Machine-learning estimates, not calculations

Formula, Theory, Remark, Work of separation [J/m²]
V (100)/SnTe (110) interface, ML-r2SCAN+rVV10, this method failed a lab check: work of separation, 2.3
Cmcm YGe(001) on Fm-3m Fe3Si(110), ML-r2SCAN+rVV10, -, 2.3